# Estimates from a network trained on simulations for real and hypothetical materials

We ran ML-r2SCAN on the (110) MnNbCu2Ni4 surface (space group F-43m) and found that its E_vac − EF is 4.57 eV.
When the (331) RhAl2 surface (space group Fm-3m) is calculated with ML-r2SCAN, the E_vac − EF is 4.39 eV.
When the (112) Th7Sc3Al2Au2 surface (space group I-4m2) is calculated with ML-r2SCAN, the E_vac − EF is 3.30 eV.
When the (110) CaCu6Sn2F3 surface (space group P4/mmm) is calculated with ML-r2SCAN, the E_vac − EF is 3.91 eV.
When the (103) surface of Mg2Pd6P (space group Immm) is calculated with ML-r2SCAN, the E_vac − EF is 4.49 eV.
When the (112) zirconium trialuminide surface (space group I4/mmm) is calculated with ML-r2SCAN, the E_vac − EF is 4.10 eV.
We ran ML-r2SCAN on the (110) SrLaC4 surface (space group P4/mmm) and found that its E_vac − EF is 2.13 eV.
We ran ML-r2SCAN on the (103) surface of UPd5Al2 (space group I4/mmm) and found that its E_vac − EF is 4.11 eV.